Rough figures, taken from calculations and perturbed at random

θ-Al2O3, diffusing Cu interstitials with charge +1; approximate r2SCAN; migration barrier (along [0 1 0]): 0.26 eV
InP (F-43m), vacancy-mediated Si diffusion, zinc-blende, on In's site, paired with a vacancy of In, charge -2; approximate HSE06; diffusion barrier (in all three dimensions): 2.76 eV